Within ML-DFT (r2SCAN), Ra2MgReO6 (Fm-3m) is found to have a spin polarization of the current of 100 %. cubic NiLi3 (No. 221) was studied in ML-DFT (r2SCAN), where its spin polarization of the current equals 15 %.